These calculated values have been blurred a little, so none is exact

* GeO2, As_int in the +5 charge state, rutile: approximate HSE06 kinetic barrier to long-range diffusion (along [1 0 0]) 1.49 eV
* In2O3 (Ia-3), Sn hopping via vacancies, bixbyite, on In's site, paired with a vacancy of In, charge -2: approximate r2SCAN migration enthalpy (in all three dimensions) 2.87 eV
* CaF2 (Fm-3m), Si on interstitial sites, q = +4, fluorite-type: approximate r2SCAN (remark: 8 of the search's elastic bands or relaxations gave no result, which could hide a lower path; r2SCAN's barrier changed by -0.53 eV from the smaller supercell to the larger, so it may not be converged in the cell's size; Not every hop of the path was converged in the final supercell; The lowest form's or the saddle's largest moves, in the smaller cell and then in HSE06, add up to over 0.8 Å, so HSE06's value is less sure) long-range migration barrier (in all three dimensions) 1.86 eV
* GaP (F-43m), Sn on interstitial sites carrying total charge 0, zinc-blende: approximate r2SCAN long-range migration barrier (in all three dimensions) 0.65 eV